ML estimates for real and hypothetical materials.

HfVIr (Imma), (103) surface
functional: ML-r2SCAN
work function φ: 4.1 eV

GeSeS (P2<sub>1</sub>/c, monoclinic)
functional: ML-r²SCAN+rVV10
valence-band hole effective mass: 1.6 m₀

MoB2S4 (P-6m2), (0001) surface, from the bulk band edges
functional: ML-r²SCAN+rVV10
VBM depth below vacuum: 5.4 eV

interface of Ge<sub>0.6875</sub>Si<sub>0.3125</sub> with Si<sub>0.6875</sub>Ge<sub>0.28125</sub>Sn<sub>0.03125</sub> grown on Ge(110)
functional: ML-HSE06 with spin–orbit coupling
remark: this method failed a lab check
conduction band step from Si<sub>0.3125</sub>Ge<sub>0.6875</sub> to Si<sub>0.6875</sub>Ge<sub>0.28125</sub>Sn<sub>0.03125</sub>: -0.2 eV

Sr<sub>2</sub>MnN<sub>3</sub> (P-1, triclinic), T = 300 K
functional: ML-r2SCAN
κ<sub>lat</sub> without phonon-isotope scattering: 4 W/(m·K)

Hf<sub>2</sub>Cr<sub>8</sub>N<sub>7</sub>F (10-12) (P-3m1, trigonal)
functional: ML-RPBE
DFT-RPBE adsorption energy E<sub>ads</sub> of H: -0.5 eV

Ba<sub>2</sub>Zn<sub>4</sub>Ga<sub>3</sub>Al (P-4m2, tetragonal)
functional: ML-r2SCAN
formation energy per atom: -0.3 eV atom⁻¹

BaGeTeO6 (P-6c2)
functional: ML-r2SCAN
ion-clamped dielectric constant: 3.3

TiMn3Si2PdO14 (P42/mnm)
functional: ML-r2SCAN
electronic part of the relative permittivity at the r²SCAN level: 9

interface of Ga<sub>0.4375</sub>In<sub>0.5625</sub>As with Ga<sub>0.3125</sub>Al<sub>0.6875</sub>As grown on GaAs(001)
functional: ML-HSE06 with spin–orbit coupling
remark: this method failed a lab check
valence band step from Al<sub>0.6875</sub>Ga<sub>0.3125</sub>As to In<sub>0.5625</sub>Ga<sub>0.4375</sub>As: 0.6 eV

Bi (R-3m, rhombohedral), isolated Zr solute atom
functional: ML-r²SCAN+rVV10
enthalpy of dissolution of the solute from its elemental form: 0.8 eV

HoMoV<sub>4</sub> (Pbam, orthorhombic)
functional: ML-r2SCAN
remark: without LO-TO splitting
maximum zone-center phonon frequency (no LO-TO splitting): 307 cm^-1